Estimated by a model fitted to DFT

Fm-3m Cu(111) on I4/mmm Cs2HgO2(101) by surrogate r²SCAN+rVV10 (remark: this method failed a lab check: work of separation) => work of separation 0.4 J/m²
strontium (001) in contact with lithium oxide (110) (antifluorite structure) by surrogate r²SCAN+rVV10 (remark: this method failed a lab check: a work of adhesion's change between two substrates) => work of separation 0.7 J/m²
tungsten mononitride (0001) (P$\bar{6}$m2) on a carbon (0001) (P6$_3$/mmc) substrate by surrogate r²SCAN+rVV10 => work of separation 1 J/m²
Pm-3m VTc(110) on I4/mmm K2UO4(001) by surrogate r²SCAN+rVV10 (remark: this method failed a lab check: work of separation) => work of separation 1 J/m²
LaMg (100) (Pm$\bar{3}$m) on a LaMg$_3$ (100) (Fm$\bar{3}$m) substrate by surrogate r²SCAN+rVV10 => work of separation 1.5 J/m²
barium titanate (010) (Amm2) on a silicon diselenide (010) (Ibam) substrate by surrogate r²SCAN+rVV10 => work of separation 0.3 J/m²
Cmcm TiSi2(010) on P63/mmc Cr2AlC(0001) by surrogate r²SCAN+rVV10 => work of separation 5.1 J/m²
V$_3$Ge (110) (Pm$\bar{3}$n) on an Ag$_2$BaGeS$_4$ (001) (I$\bar{4}$2m) substrate by surrogate r²SCAN+rVV10 (remark: this method failed a lab check: work of separation) => work of separation 2.9 J/m²
Fd-3m YNi2(111) on Fm-3m LaP(100) by surrogate r²SCAN+rVV10 (remark: this method failed a lab check: work of separation) => work of separation 2.1 J/m²
Fd-3m YPt2(100) on P-43m Cu3TaSe4(110) by surrogate r²SCAN+rVV10 (remark: this method failed a lab check: work of separation) => work of separation 1.7 J/m²
rhodium (001) in contact with zirconia (110) (polar orthorhombic hafnia structure) by surrogate r²SCAN+rVV10 (remark: this method failed a lab check: a work of adhesion's change between two substrates) => work of separation 1.8 J/m²
Ti$_3$AlN (110) (Pm$\bar{3}$m) on a lanthanum dihydride (110) (Fm$\bar{3}$m) substrate by surrogate r²SCAN+rVV10 => work of separation 2.4 J/m²
copper (110) (Fm$\bar{3}$m) on a technetium (10$\bar{1}$1) (P6$_3$/mmc) substrate by surrogate r²SCAN+rVV10 => work of separation 3.9 J/m²
diplatinum silicide (100) (I4/mmm) on a TaIr$_3$ (100) (Pm$\bar{3}$m) substrate by surrogate r²SCAN+rVV10 => work of separation 4.6 J/m²
Pm-3m PdCu3(111) on P21/c La2Si2O7(001) by surrogate r²SCAN+rVV10 (remark: this method failed a lab check: work of separation) => work of separation 1 J/m²
Pm-3m RbGeI3(100) on F-43m InP(100) by surrogate r²SCAN+rVV10 => work of separation 0.7 J/m²
Fddd Ag2SO4(001) on Pnma LaYO3(110) by surrogate r²SCAN+rVV10 => work of separation 1.5 J/m²
Pa-3 PdSb2(111) on P63/mmc Ti3AlC2(0001) by surrogate r²SCAN+rVV10 => work of separation 3.4 J/m²
silver copper sulfide (001) (Cmcm) on a magnesium bromide (0001) (P$\bar{3}$m1) substrate by surrogate r²SCAN+rVV10 => work of separation 0.2 J/m²
strontium zinc oxide (001) (Pnma) on a calcium orthostannate (010) (Pbam) substrate by surrogate r²SCAN+rVV10 => work of separation 2.8 J/m²
Ir$_3$Si (110) (I4/mcm) on an YGa$_2$ (0001) (P6/mmm) substrate by surrogate r²SCAN+rVV10 => work of separation 4.6 J/m²
tungsten carbide (10$\bar{1}$1) (P$\bar{6}$m2) on a cobalt digermanide (110) (Cmce) substrate by surrogate r²SCAN+rVV10 => work of separation 3.8 J/m²
titanium (10$\bar{1}$0) (P6$_3$/mmc) on a ScAlN$_2$ (010) (Pmc2$_1$) [wurtzite (10-10)] substrate by surrogate r²SCAN+rVV10 (remark: this method failed a lab check: work of separation) => work of separation 2.9 J/m²
I4/mmm In(001) on Cmcm YGe(111) by surrogate r²SCAN+rVV10 => work of separation 1.3 J/m²
titanium aluminide (101) (P4/mmm) on a dimolybdenum nitride (001) (I4$_1$/amd) substrate by surrogate r²SCAN+rVV10 => work of separation 3.6 J/m²
RbTbSe$_2$ (11$\bar{2}$0) (R$\bar{3}$m) on a gallium(II) sulfide (0001) (P6$_3$/mmc) substrate by surrogate r²SCAN+rVV10 => work of separation 0.3 J/m²
I4/mmm Ba3In2O6(001) on R-3c NdAlO3(11-20) by surrogate r²SCAN+rVV10 => work of separation 1 J/m²
hafnium dodecaboride (110) (Fm$\bar{3}$m) on a titanium (0001) (P6$_3$/mmc) substrate by surrogate r²SCAN+rVV10 => work of separation 6.3 J/m²
cesium (100) (Im$\bar{3}$m) on a strontium disulfide (112) (I4/mcm) substrate by surrogate r²SCAN+rVV10 (remark: this method failed a lab check: work of separation) => work of separation 0.9 J/m²
Ti$_2$AlC (0001) (P6$_3$/mmc) on a hafnium oxide (001) (P4$_2$/nmc) substrate by surrogate r²SCAN+rVV10 (remark: this method failed a lab check: work of separation) => work of separation 2.9 J/m²
R-3m La2GeI2(0001) on P-3m1 La2O3(01-11) by surrogate r²SCAN+rVV10 => work of separation 0.3 J/m²
thallium (10$\bar{1}$0) (P6$_3$/mmc) on a LaCuO$_3$ (01$\bar{1}$2) (R$\bar{3}$c) substrate by surrogate r²SCAN+rVV10 => work of separation 2.4 J/m²